Approximate values: calculated results with some random noise added.

For the complex binding energy (neutral pair from neutral constituents, > 0 is attractive) for the In$_\text{Ga}$-Ga$_\text{As}$ associate in As1 Ga1, the approximate HSE06 value is about -0.51 eV.
For a system consisting of Sb for Si in plane 1 (site 3, with 4 Co and 2 Si as neighbours) at a contact of amorphous Co0.50Si0.50 on Si, sample 2, the approximate HSE06 (Ansatz, unrelaxed, k points: 2, spin: True, spin orbit: False) electron injection barrier shift is about -0.19 eV.
Approximate r2SCAN predicts the relative energy of the most stable configuration found at 4.76 Å separation (q = 0, closest pair set to zero) for the Sb$_\text{Sn}$-In$_\text{Sn}$ associate in tetragonal rutile SnO$_2$ to be about 0.00 eV.
Entry for the Si$_\text{Hf}$-La$_\text{Hf}$ associate in hafnon (HfSiO$_4$): approximate HSE06 complex binding energy (La$_\text{Hf}^{-}$ + Si$_\text{Hf}^{-}$ → (La$_\text{Hf}$-Si$_\text{Hf}$)$^{2-}$, > 0 is attractive) = 0.30 eV.
We report the approximate HSE06 (+/0) level's depth below the conduction band minimum for As$_\text{Ga}$ in As1 Ga1 as about 0.4 eV.
For the interface of Ge on Si(111), the conduction band offset E$_c$(Ge) − E$_c$(Si) at the approximate r2SCAN level of theory is about 0.3 eV.
The entry for LaOCl on CdCl2 records the approximate r²SCAN+rVV10 with HSE06 band edges conduction band offset E$_c$(LaOCl) − E$_c$(CdCl$_2$) as about 1.5 eV.
